# Properties predicted by machine learning for known or invented materials (not first-principles results)

When H1 K3 Po1 [Pm-3m] is calculated with ML-r2SCAN with spin–orbit coupling, the linear spin-splitting coefficient of the conduction band is 0.0000 eV Å.